Estimated by a model fitted to DFT

Compound, Theory, Remark, Work of separation W_sep [J/m^2]
cubic NiAl(110) on top of hexagonal CaIn2P2(0001), ML-estimated r2SCAN+rVV10, this method failed a lab check: work of separation, 2.05
orthorhombic Mo2C(010) on top of hexagonal Zr(0001), ML-estimated r2SCAN+rVV10, -, 4.83
orthorhombic CaAg(010) on top of rhombohedral Sr2NI(11-20), ML-estimated r2SCAN+rVV10, this method failed a lab check: work of separation, 0.75
tetragonal ZrAl3(001) on top of pyrite-type PdSb2(100), ML-estimated r2SCAN+rVV10, -, 1.81
hexagonal BaAgP(10-10) on top of cubic KBr(100), ML-estimated r2SCAN+rVV10, -, 0.43
tetragonal Hf3Si2(100) on top of orthorhombic PtSi(011), ML-estimated r2SCAN+rVV10, -, 3.55
Pmmn CuTe(001) on Pm-3m ScPt(111), ML-estimated r2SCAN+rVV10, -, 1.46
Rh(111) on Zr-ended CaZrO3(010) (orthorhombic perovskite structure), ML-estimated r2SCAN+rVV10, this method failed a lab check: a work of adhesion's change between two substrates, 1.7